Please note that all values here are machine-learned estimates of the indicated method's results, not actual calculations or measurements. Some random noise has been added.

In ML-predicted hybrid DFT (HSE06), the E_bind (> 0 is attractive) for neutral pair from neutral constituents associated with Pd on Cu's site next to interstitial Pt in Cu2O (Pn-3m) is 1.4 eV.
The trapping energy (energy released when the neutral cluster binds one more neutral interstitial) for one fluorine atom in an interstitial position trapped by a vacancy with three B on neighbouring lattice sites in diamond cubic Si (Fd-3m), according to ML-predicted hybrid DFT (HSE06), is about 3.49 eV.
For a vacant site bordered by three Zn in substitutional positions in diamond-cubic Ge (Fd-3m) with one zinc atom in an interstitial position attached (remark: all defects neutral), the ML-predicted hybrid DFT (HSE06) stepwise interstitial binding energy is 2.27 eV.
Evaluating the binding energy (positive if they attract) (between neutral defects) for a nearest-neighbor Zr_Si–Tiᵢ pair in disilicon dinitride oxide (#36) with ML-predicted hybrid DFT (HSE06) gives 1.0 eV.
We consider an overlayer of Pb(001) on TaSi2(11-21) with 3.5 atoms of chlorine per square nanometre at the buried interface (remark: not checked against measurements), for which the ML-predicted DFT (r2SCAN) work of separation after relaxation is 0.4 J/m^2.
For a system consisting of Sb(0001) in contact with LaPO4(010) across an interface containing 2.3 chromium atoms per square nanometre (remark: not checked against measurements), the ML-predicted DFT (r2SCAN) work of separation after relaxation is 0.3 J/m^2.
The ML-predicted DFT (r2SCAN) prediction for the best-site segregation energy of an interstitial gold atom where NiGe meets Si(001) (remark: an idealized interface) is -2.22 eV.
For reference, the ML-predicted DFT (r2SCAN) dopant segregation energy for an interstitial niobium atom at the interface of Si(111) with an overlayer of La (fcc) (remark: an idealized interface) is -2.2 eV.
In this work, the binding energy of the complex for neutral defects (positive if bound) for Ag on Sr's site next to Zn on Ti's site in tetragonal SrTiO3 (I4/mcm) at the ML-predicted hybrid DFT (HSE06) level is -0.6 eV.
If you need the energy of segregation (dopant at the optimal interface site minus dopant in the semiconductor) for Ta5Si3 on Si(111) with interstitial aluminum at the interface (remark: an idealized interface), ML-predicted DFT (r2SCAN) gives -2.41 eV.
